Rough figures, taken from calculations and perturbed at random

{"compound": "polar orthorhombic HfO2", "system": "Si substituting for Hf paired with substitutional Al on the Hf site at nearest-neighbour distance", "method": "approximate HSE06", "-1/-3 level, VBM-referenced [eV]": 5.3}
{"compound": "Hf0.5Zr0.5O2 in hafnia's polar orthorhombic form, with Hf and Zr in alternate (001) planes", "system": "nearest-neighbour configuration of the Al-on-Hf substitution and one W atom in place of a host Hf atom", "method": "approximate HSE06", "remark": "some electrons of Al_Hf–W_Hf(-4) may be the host's own; Al_Hf–W_Hf(-4) may not be converged", "thermodynamic charge transition level (-2/-4) from the valence band [eV]": 5.2}
{"compound": "β-Ga2O3", "system": "vacancy of O next to a vacancy of O", "method": "approximate HSE06", "+2/0 level, VBM-referenced [eV]": 2.91}
{"compound": "HfSiO4", "space_group": "I41/amd", "system": "La_Hf-Si_Hf pair", "method": "approximate HSE06", "position of the 0/-1 level above the VBM [eV]": 1.32}